Rh$_{2}$Ga$_{3}$ (R$\bar{3}$m) | ML-r2SCAN | rigidity modulus 52 GPa
TaBr$_{2}$Cl$_{2}$ (Immm) | ML-r²SCAN+rVV10 | rigidity modulus 13.1 GPa
TlZnGaO$_{4}$ (P2/c) | ML-r2SCAN | rigidity modulus 50 GPa
Nd2Al4In6As3P9 (#15) | ML-r2SCAN | rigidity modulus 37.7 GPa